Machine-learning estimates, not calculations

We ran surrogate r2SCAN+rVV10 on Rh(100) grown on FeAs$_2$(101) (remark: this method failed a lab check: work of separation) and found that its work of separation is 3.7 J/m².
We ran surrogate r2SCAN+rVV10 on Pd$_3$Te$_2$(110) grown on Ti(0001) and found that its work of separation is 4 J/m².
We ran surrogate r2SCAN+rVV10 on HfTe$_2$(0001) grown on Ge(100) (remark: this method failed a lab check: work of separation) and found that its work of separation is 0.5 J/m².
When TaSb$_2$(10$\bar{1}$) grown on Bi$_3$Se$_4$(0001) is calculated with surrogate r2SCAN+rVV10, the work of separation is 0.7 J/m².
When PrCd(100) grown on Mg(10$\bar{1}$0) is calculated with surrogate r2SCAN+rVV10, the work of separation is 1.5 J/m².
We ran surrogate r2SCAN+rVV10 on ThCl$_4$(101) grown on AgAlSe$_2$(110) and found that its work of separation is 0.5 J/m².
When TiSi(110) grown on InNbO$_4$(110) is calculated with surrogate r2SCAN+rVV10 (remark: this method failed a lab check: work of separation), the work of separation is 1.6 J/m².
We ran surrogate r2SCAN+rVV10 on Ti$_3$Ge(101) grown on Fe(110) and found that its work of separation is 4.1 J/m².
We ran surrogate r2SCAN+rVV10 on Li(100) grown on LuMg(100) and found that its work of separation is 1.4 J/m².
We ran surrogate r2SCAN+rVV10 on CuSe$_2$(010) grown on CaNb$_2$O$_4$(010) (remark: this method failed a lab check: work of separation) and found that its work of separation is 1.4 J/m².
When TmAu(100) grown on Ta(100) is calculated with surrogate r2SCAN+rVV10, the work of separation is 3.5 J/m².
When P63/mmc PdTe(10-10) on P4/mmm MnPt(001) is calculated with surrogate r2SCAN+rVV10, the work of separation is 2.3 J/m².
We ran surrogate r2SCAN+rVV10 on Zn(0001) grown on CrO$_2$(101) and found that its work of separation is 1.8 J/m².
When ZrSi$_2$(001) grown on LaMg$_3$(110) is calculated with surrogate r2SCAN+rVV10, the work of separation is 2.2 J/m².
When C2/m Ga2O3(100) on I-42d AgGaS2(101) is calculated with surrogate r2SCAN+rVV10, the work of separation is 0.4 J/m².
We ran surrogate r2SCAN+rVV10 on Ra(110) grown on TiRu(111) and found that its work of separation is 2.1 J/m².